Rough figures, taken from calculations and perturbed at random

- rutile stannic oxide (space group P42/mnm, tetragonal), pair made of an oxygen monovacancy and an oxygen monovacancy: approximate HSE complex binding energy (energy released on pairing) for (V_O-V_O) (q = +2) formed from V_O (q = +1) + V_O (q = +1) 1.58 eV